A fitted model's guesses for possibly hypothetical materials (not calculations).

Pb2FeV3Sc3O12 (space group P1)
functional: ML-r²SCAN+U
predicted band gap: 1.17 eV

ZrHfO4 (space group I4_1/a), (114) face, from the bulk band edges
functional: ML-r2SCAN meta-GGA
ionization energy: 7.95 eV

Fe3Cr on amorphous ZrO2 with 2 O/nm² between them
functional: ML-r2SCAN meta-GGA
remark: a learned potential made the glass
unrelaxed work of separation: 2.75 J/m²

ZnLiCsO2 (space group I-4m2), vacancy-mediated Li self-diffusion, ion charge: 3, path: the easiest
functional: ML-HSE06 on a learned potential's paths
migration barrier: 0.89 eV

TmBa31O31N (space group C2/m)
functional: ML-r2SCAN meta-GGA
hole mass: 3.9 m_e

a-Zr0.9Ge0.1O1.71N0.19 gate dielectric on single-layer WS2
functional: ML-r²SCAN with hybrid band edges
remark: a learned potential made the glass; this method failed a lab check
electron barrier: 1.32 eV

hexagonal Ti5Si3(10-10) deposited on cubic BaSnO3(100), lattice match 2
functional: ML-r²SCAN+rVV10
remark: this method failed a lab check
work of separation: 3.89 J/m²

YRbSiS4 (space group P2_1), (10-1) face
functional: ML-r²SCAN+rVV10
surface energy: 0.37 J/m2